Machine-learning estimates, not calculations

When a pair made of an O vacancy and an interstitial C atom in θ-Al2O3 is calculated with ML-estimated HSE06 (remark: shallow levels aren't counted), the (+/0) defect level above the top of the valence band is 3.33 eV.